Surrogate-model predictions

Formula, Functional, Remark, Work of separation [J/m²]
P4/mbm Nb3B2(110) on Cmcm InI(001), ML-predicted r2SCAN+rVV10, this method failed a lab check: work of separation, 1.94
P42/mnm TaO2(101) on P-6m2 ZrTe(10-11), ML-predicted r2SCAN+rVV10, -, 2.18
TiAl(101) bonded to δ-MoN-structured MoN(10−10), ML-predicted r2SCAN+rVV10, "this method has passed no lab check, and failed one on pairs that react", 3.42
film of cubic FeNi3(100) on rhombohedral Al2O3(01-12), ML-predicted r2SCAN+rVV10, this method failed a lab check: work of separation, 2
film of cubic LaRu2(110) on cubic AlAs(110), ML-predicted r2SCAN+rVV10, this method failed a lab check: work of separation, 2.19
film of monoclinic V2Se9(110) on orthorhombic SrZrO3(010), ML-predicted r2SCAN+rVV10, -, 0.5
Na(110) bonded to Mn5Si3-structured Ti5Si3(10−10), ML-predicted r2SCAN+rVV10, "this method has passed no lab check, and failed one on pairs that react", 1.25
film of trigonal Ni2In3(10-10) on hexagonal Pt2Ge(10-10), ML-predicted r2SCAN+rVV10, -, 2.8
P6/mmm LaGa2(0001) on Fm-3m K2SiF6(111), ML-predicted r2SCAN+rVV10, this method failed a lab check: work of separation, 0.31
film of trigonal Ag2F(10-10) on L21 Co2FeAl(100), ML-predicted r2SCAN+rVV10, -, 2.88
P4/mmm CoPt(001) on I4/mcm Ta2B(101), ML-predicted r2SCAN+rVV10, -, 4.67
film of tetragonal Mo5Si3(101) on cubic LaCd(111), ML-predicted r2SCAN+rVV10, -, 2.93